CuFeRh4Se8 in F-43m
functional: ML-r2SCAN
zero-point energy (ZPE): 32.5 meV/atom

RaTiS3 in Pnma
functional: ML-r2SCAN
zero-point energy (ZPE): 33.3 meV/atom

RuCuCl$_{6}$ in P-1, #2
functional: ML-r2SCAN
zero-point energy (ZPE): 35.3 meV/atom

AgYSSe in Cmm2, #35
functional: ML-r2SCAN+rVV10
zero-point energy (ZPE): 26.4 meV/atom

GaRhSb in Cm, #8
functional: ML-r2SCAN+rVV10
zero-point energy (ZPE): 27.6 meV/atom

NiCoGe in Pnma
functional: ML-r2SCAN
zero-point energy (ZPE): 35.0 meV/atom

NdCsSe$_{4}$ in P4/nbm, #125
functional: ML-r2SCAN+rVV10
zero-point energy (ZPE): 21.8 meV/atom

Zn$_{2}$SbCr$_{3}$Te$_{8}$ in R-3m, #166
functional: ML-r2SCAN+rVV10
zero-point energy (ZPE): 24.9 meV/atom

In7B3 in P21/c
functional: ML-r2SCAN
zero-point energy (ZPE): 39.6 meV/atom

RhFr$_{2}$F$_{4}$ in Cmce, #64
functional: ML-r2SCAN
zero-point energy (ZPE): 34.1 meV/atom

HgF3 in P321
functional: ML-r2SCAN
zero-point energy (ZPE): 38.4 meV/atom

IrCdCrO$_{4}$ in P2$_{1}$/m, #11
functional: ML-r2SCAN
zero-point energy (ZPE): 67.7 meV/atom

SnF$_{2}$ in Pm, #6
functional: ML-r2SCAN+rVV10
zero-point energy (ZPE): 35.9 meV/atom

GaCl$_{2}$F in P-1, #2
functional: ML-r2SCAN
zero-point energy (ZPE): 41.0 meV/atom

S4B3 in I4/m
functional: ML-r2SCAN
zero-point energy (ZPE): 81 meV/atom

YCsSiS$_{4}$ in P2$_{1}$, #4
functional: ML-r2SCAN
zero-point energy (ZPE): 41.1 meV/atom